Source of all values: a machine-learned model estimating the named method's output, not calculations or measurements. Some random noise has been added.

Entry for Sn (100) deposited over oxygen at a dose of 8.1e14 cm^-2 on Ta-terminated TaB₂ (0001) (remark: not checked against measurements): ML-estimated r²SCAN work of adhesion (energy per area to part the interface into relaxed surfaces, leaving the impurity where the energy is lower) = 0.38 J/m2.
With the ML-estimated r²SCAN functional, the segregation energy per atom (most stable interface position minus a position inside the semiconductor) for tin at a site normally held by Si at the interface of TiB (relaxed from COD 9008946) on Si (110) (remark: an idealized interface) works out to -0.19 eV.
Next is the La–P complex (La_In–P_O) in bixbyite In2O3 (No. 206), where ML-estimated HSE puts the E_b for neutral pair from neutral constituents (positive if bound) at -0.34 eV.
For the hafnium interstitial at the buried interface of Nb₃Ge-covered Si (111) (remark: an idealized interface), we find the ML-estimated r²SCAN solute segregation energy (energy with the dopant at its preferred interface site less that with it in the semiconductor) to be -3.65 eV.
Estimated total neutral-cluster binding energy for the ZnSiV complex in diamond-cubic germanium (Fd-3m) (ML-estimated HSE): 0.99 eV.
Going by ML-estimated HSE, the binding energy (positive if they attract) (between neutral defects) for the Ti_Si-v_Hf complex in hafnon (hafnium silicate) should be 2.40 eV.
Result for N substituting for O neighboring the Li interstitial in hexagonal La2O3 (P-3m1), ML-estimated HSE level, binding energy (positive if they attract) (between neutral defects): about 3.25 eV.
With the ML-estimated HSE functional, the association energy (positive if bound) for neutral pair from neutral constituents for an interstitial Au atom complexed with an Au atom occupying a Sn lattice site in cassiterite (tin dioxide) works out to 1.53 eV.
